Predictions of a model fitted to DFT for known or invented materials (not simulated directly).

We ran ML-DFT-r2SCAN on the dilute limit of Mn doping in beta-Hf and found that its heat of solution with respect to the pure elemental solute is 0.3 eV.
When the (111) surface of InCuPoPd2SeS (P4_2/nnm, tetragonal) is calculated with ML-r²SCAN+rVV10, the electron work function is 4.8 eV.
When FeSn15Te16 (Fmm2, orthorhombic) is calculated with ML-r²SCAN+rVV10, the estimated E_gap is 0.0 eV.
We ran an ML model of a dielectric-dependent hybrid+SOC on β-AlIn0.5Ga0.5O3/β-Al0.5Ga1.5O3 on β-Al1.25In0.25Ga0.5O3(001) (remark: this method failed a lab check) and found that its conduction-band offset (β-Al0.5Ga1.5O3 minus β-AlIn0.5Ga0.5O3) is 0.3 eV.
We ran ML-RPBE on the (0001) surface of Rh3Sr (P6_3/mmc, hexagonal) and found that its energy of adsorption of CO (GGA-RPBE) is -2.3 eV.
We ran ML-DFT-HSE06 on Na3Bi(BO3)(PO4) (C2/c) and found that its estimated E_gap is 5.0 eV.
When the junction between CsTaO3 and K0.5Ag0.5Nb0.75Sb0.25O3, pseudomorphic on Ba0.5Sr0.5ZrO3(001) is calculated with an ML model of a dielectric-dependent hybrid+SOC (remark: this method failed a lab check), the conduction-band offset (K0.5Ag0.5Nb0.75Sb0.25O3 minus CsTaO3) is -0.7 eV.
We ran ML-r²SCAN+rVV10 with HSE06 band edges on the cubic NbN(100)/cubic YN(100) interface (remark: this method failed a lab check) and found that its Schottky barrier height for electrons is -0.2 eV.